# Properties predicted by machine learning for materials that may not exist (not first-principles results)

Q: What does ML-r2SCAN+rVV10 give for glassy Ge32In17Te51 (remark: a learned potential made the glass)?
A: The energy of formation is -0.07 eV atom⁻¹.

Q: What does ML-PBEsol give for AuAl5Si4 in P3?
A: The E_f is -0.02 eV atom⁻¹.

Q: What does ML-r2SCAN+rVV10 give for glassy Sb11Se59S30 (remark: a learned potential made the glass)?
A: The energy of formation is 0.06 eV atom⁻¹.

Task: estimate the ML-HSE06 result for Cs2SrMg6BeIn2S12(011) surface in P21/c, #14 (from the bulk band edges).
Answer: IP 5.95 eV

Task: estimate the ML-r2SCAN+rVV10 with HSE06 band edges result for cubic Nb3Te(110)/cubic CaF2(111) (remark: this method failed a lab check).
Answer: n-type Schottky barrier height 2.16 eV

Task: estimate the ML-r2SCAN result for HfCoAl2 in I4mm, #107.
Answer: plasma frequency 3.18 eV

Q: What does ML-r2SCAN give for Ta5P4(110) surface in I4/m, #87?
A: The r2SCAN-calculated hydrogen adsorption energy ΔE_H is -0.21 eV.

Q: What does ML-r2SCAN with hybrid band edges give for the Si3Ge/a-Zn0.8Si0.2O1.2 interface (remark: a learned potential made the glass; this method failed a lab check)?
A: The electron tunneling barrier is 0.02 eV.

Q: What does ML-r2SCAN give for Au3Ta on amorphous SiO2 (remark: a learned potential made the glass)?
A: The unrelaxed W_sep is 0.12 J/m².

Q: What does ML-r2SCAN give for the amorphous SiO2/HfO2 interface modified by an oxide layer of 75 at.% Ag and 25 at.% P on a cation basis (remark: a learned potential made the glass; this method failed a lab check; the HfO2 is largely crystalline)?
A: The V_th shift is -0.903 V.

Q: What does ML-r2SCAN+rVV10 give for C3H5N2O4PZn in P21/c, #14?
A: The E_f is -0.90 eV atom⁻¹.

Q: What does ML-r2SCAN give for glassy 68.8Ta2O5-21.4PbO-9.8Nb2O5 (mol%) (remark: a learned potential made the glass)?
A: The dielectric constant κ (static) is 20.3.

Task: estimate the ML-r2SCAN+rVV10 result for Y(0001) on TaC(001) (rock salt structure) (remark: this method failed a lab check).
Answer: ideal work of separation 2.86 J/m²

Q: What does ML-r2SCAN give for the (112) surface of CuZn3 in Pmm2?
A: The electron work function is 4.53 eV.

Q: What does ML-HSE06 give for MgAl3GeN5 in P21?
A: The predicted bandgap is 4.91 eV.

Task: estimate the ML-r2SCAN result for the (As_Nb + Nb_As) defect complex in NbAs in P-6m2, #187 (charge: 0).
Answer: energy required to interchange two atoms on nearby lattice sites 6.90 eV

Q: What does ML-r2SCAN give for a neutral Ba monovacancy (V_Ba) in ordered Ba2Mg1.5Cd1.5AgAs4 in P3m1, #156 (Ba-rich)?
A: The energy of formation is 4.87 eV.

Task: estimate the ML-r2SCAN result for amorphous Ti64Sr19Zr10Hf7 oxide (remark: a learned potential made the glass).
Answer: dielectric constant κ (static) 23.6

Task: estimate the ML-r2SCAN+rVV10 result for P21/c MoO2(010) on R-3m CdCl2(0001) (remark: this method failed a lab check).
Answer: ideal work of separation 0.17 J/m²

Task: estimate the ML-PBEsol result for a neutral O vacancy in CaPt2O6 in P-31m (O-rich).
Answer: energy of formation 1.78 eV

Task: estimate the ML-r2SCAN result for Sc2PtRh6Au in Ia-3, #206.
Answer: predicted bandgap 0.00 eV

Q: What does ML-r2SCAN+rVV10 give for Sr3SiO(110) surface in Pm-3m, #221?
A: The electron work function is 1.88 eV.

Task: estimate the ML-r2SCAN result for YRhCo2Ga4 in R-3m, #166.
Answer: plasma frequency 3.07 eV

Task: estimate the ML-r2SCAN result for ordered Al0.5In0.5FeO3(0001) surface in R3c, #161 (from the bulk band edges).
Answer: IP 5.90 eV

Task: estimate the ML-HSE06 + spin-orbit coupling result for the GaSb/In0.125Al0.875As0.4375Sb0.5625 heterojunction (substrate: Zn0.625Cd0.375Se(001)) (remark: this method failed a lab check).
Answer: conduction band lineup (In0.125Al0.875As0.4375Sb0.5625 measured from GaSb) -0.09 eV

Task: estimate the ML-r2SCAN+rVV10 result for Sr4Sb2S in Cmce, #64.
Answer: m_e* 0.35 m_0

Task: estimate the ML-r2SCAN+D3 result for glassy As39Sb14Se31Te16 (remark: a learned potential made the glass).
Answer: predicted E_g (without band tails) 1.32 eV

Q: What does ML-r2SCAN give for YAg2BiO2S2 in P4mm?
A: The m_h* is 1.12 m_0.

Task: estimate the ML-r2SCAN with hybrid band edges result for the Si3Ge/a-Sr0.6Hf0.4O1.4 interface (remark: a learned potential made the glass; this method failed a lab check).
Answer: electron tunneling barrier 1.66 eV

Q: What does ML-HSE06 give for ordered Ba0.75Sr0.25AgTeF(100) surface in Pc, #7 (from the bulk band edges)?
A: The IP is 4.35 eV.

Task: estimate the ML-r2SCAN result for LiPd2H4 in Fd-3m, #227.
Answer: incompressibility 103 GPa

Task: estimate the ML-r2SCAN result for P2NaSe2(100) surface in C2/m, #12.
Answer: specific surface energy 0.14 J/m²